# A fitted model's guesses for known or invented materials (not simulated directly)

[ML-r2SCAN shifted to the HSE06 gap] Na2TiF6 (space group R3, rhombohedral): static electronic birefringence = 0.0066
[ML-DFT (r2SCAN)] Ca2ScAg2 (space group P4/mbm, tetragonal): absorption cross section per unit volume of a small sphere in water from 700 to 1350 nm = 5.53 μm²/μm³